{"compound": "PbGe0.5Hf0.5O3–AgNbO3 heterointerface (substrate: K0.5Ag0.5Ta0.75Sb0.25O3(001))", "method": "an ML model of a dielectric-dependent hybrid + SOC", "remark": "this method failed a lab check", "barrier height for holes going from PbHf0.5Ge0.5O3 to AgNbO3 [eV]": -0.04}
{"compound": "β-Al0.75In0.25GaO3/β-Al0.5In0.5GaO3 on β-Al0.5Ga1.5O3(001)", "method": "an ML model of a dielectric-dependent hybrid + SOC", "remark": "this method failed a lab check", "barrier height for holes going from β-Al0.75In0.25GaO3 to β-Al0.5In0.5GaO3 [eV]": -0.29}
{"compound": "CaSnO3–PbSnO3 heterointerface (substrate: KTaO3(001))", "method": "an ML model of a dielectric-dependent hybrid + SOC", "remark": "this method failed a lab check", "barrier height for holes going from CaSnO3 to PbSnO3 [eV]": -1.28}
{"compound": "β-Ga0.5Al1.5O3–β-In0.5Al1.5O3 heterointerface (substrate: β-Al1.25Ga0.75O3(010))", "method": "an ML model of a dielectric-dependent hybrid + SOC", "remark": "this method failed a lab check", "barrier height for holes going from β-Al1.5Ga0.5O3 to β-Al1.5In0.5O3 [eV]": 0.06}